Machine-learning estimates, not calculations

According to ML-estimated r2SCAN+rVV10, P3̄1m Ta₂N(101̄0) on P6/mmm NbB₂(112̄0) has a work of separation of 4.2 J/m².
At the ML-estimated r2SCAN+rVV10 level, Pa3̄ PdAs₂(110) on Fm3̄m HfO₂(110) (remark: this method failed a lab check: work of separation) shows a work of separation of 0.9 J/m².
At the ML-estimated r2SCAN+rVV10 level, P21/c MoO2(010) on R-3m LiCoO2(0001) (remark: this method failed a lab check: work of separation) shows a work of separation of 1.1 J/m².
According to ML-estimated r2SCAN+rVV10, the GaN(101̄0)–Re(0001) interface (remark: this method failed its lab check) has a work of separation of 2.6 J/m².
At the ML-estimated r2SCAN+rVV10 level, Fdd2 Y₃Ge₅(010) on R3c Ag₃AsSe₃(112̄0) (remark: this method failed a lab check: work of separation) shows a work of separation of 1.4 J/m².
According to ML-estimated r2SCAN+rVV10, P6₃/mmc Ta₄AlC₃(0001) on I4₁md NbP(101) has a work of separation of 4.3 J/m².
According to ML-estimated r2SCAN+rVV10, Fm-3m TbAs(100) on Pa-3 PdSb2(100) has a work of separation of 0.9 J/m².
According to ML-estimated r2SCAN+rVV10, the C-ended WC(0001)–Pt(001) interface (remark: this method has passed no lab check, and failed one on pairs that react) has a work of separation of 4.9 J/m².
According to ML-estimated r2SCAN+rVV10, the VN(001)–Sr(111) interface (remark: this method has passed no lab check, and failed one on pairs that react) has a work of separation of 1.3 J/m².
According to ML-estimated r2SCAN+rVV10, P2₁/m ZrTe₃(001) on P2₁/m TaSe₃(001) has a work of separation of 0.3 J/m².
At the ML-estimated r2SCAN+rVV10 level, P6/mmm La10Si8O3(10-10) on P63/mmc Mo2GaC(0001) shows a work of separation of 3.4 J/m².
At the ML-estimated r2SCAN+rVV10 level, Im3̄m Nb(110) on P4/mmm TiAlN₂(110) [rock salt (100)] shows a work of separation of 2.8 J/m².
According to ML-estimated r2SCAN+rVV10, the WO₃(1̄01)–Cu(001) interface (remark: this method failed a lab check: a work of adhesion's change between two substrates) has a work of separation of 0.9 J/m².
According to ML-estimated r2SCAN+rVV10, P3̄m1 Ni₂In₃(0001) on R3̄m SnSb₂Te₄(0001) (remark: this method failed a lab check: work of separation) has a work of separation of 0.8 J/m².
At the ML-estimated r2SCAN+rVV10 level, C2 Ni5Ge3(100) on P-3m1 TiTe2(0001) shows a work of separation of 1.3 J/m².
At the ML-estimated r2SCAN+rVV10 level, P4/mmm PdHg(101) on Pnma AlO₂H(100) (remark: this method failed a lab check: work of separation) shows a work of separation of 0.4 J/m².
At the ML-estimated r2SCAN+rVV10 level, P21/m Bi2In4S9(001) on F-43m ErAuSn(110) shows a work of separation of 1.7 J/m².
According to ML-estimated r2SCAN+rVV10, C2/m TaAs2(20-1) on Fm-3m Pt(110) has a work of separation of 3.2 J/m².
At the ML-estimated r2SCAN+rVV10 level, Fm-3m AcH2(110) on Fm-3m Cu(111) shows a work of separation of 1.6 J/m².
At the ML-estimated r2SCAN+rVV10 level, P6̄m2 NbN(101̄0) on Fd3̄m PrMg₂(111) shows a work of separation of 2.6 J/m².
At the ML-estimated r2SCAN+rVV10 level, R-3m Sb(0001) on P212121 BaSiO3(001) (remark: this method failed a lab check: work of separation) shows a work of separation of 0.3 J/m².
At the ML-estimated r2SCAN+rVV10 level, P6₃/mmc Os(101̄0) on R3̄ Ba₂BiSbO₆(011̄2) (remark: this method failed a lab check: work of separation) shows a work of separation of 1.3 J/m².
According to ML-estimated r2SCAN+rVV10, Immm V₃B₄(001) on P4/mmm MnPt(101) has a work of separation of 4.2 J/m².
At the ML-estimated r2SCAN+rVV10 level, Cmcm ZrSi2(010) on P-3m1 Ag2F(10-10) shows a work of separation of 2.8 J/m².
At the ML-estimated r2SCAN+rVV10 level, P4/mmm CuAu(001) on P42/mnm ZnF2(101) (remark: this method failed a lab check: work of separation) shows a work of separation of 1 J/m².
At the ML-estimated r2SCAN+rVV10 level, P6₃/mmc Tl(101̄1) on I4̄ Ni₃P(110) shows a work of separation of 1.6 J/m².
According to ML-estimated r2SCAN+rVV10, R3̄m YOF(0001) on P3̄m1 Nd₂O₃(0001) has a work of separation of 1.4 J/m².
According to ML-estimated r2SCAN+rVV10, Ccce AuSn₄(010) on Fm3̄m ZrN(100) has a work of separation of 1.5 J/m².
According to ML-estimated r2SCAN+rVV10, R3̄m YOF(0001) on C2/c Ta₂O₅(110) has a work of separation of 0.8 J/m².
At the ML-estimated r2SCAN+rVV10 level, I4/mcm Ta₅Ge₃(101) on Immm RbO(011) (remark: this method failed a lab check: work of separation) shows a work of separation of 0.8 J/m².
According to ML-estimated r2SCAN+rVV10, Fd-3m LaRh2(111) on I4/mmm Rb2CaH4(001) (remark: this method failed a lab check: work of separation) has a work of separation of 0.9 J/m².
According to ML-estimated r2SCAN+rVV10, R3̄m RbLuO₂(0001) on P6₃mc CdBr₂(0001) [4H polytype] has a work of separation of 0.3 J/m².